| Compound | Method | Remark | E_c − E_F at the interface [eV] |
|---|---|---|---|
| RuZn3 on AlGaN2(0001) | ML-r2SCAN with HSE06 band edges | this method failed a lab check | 1.87 |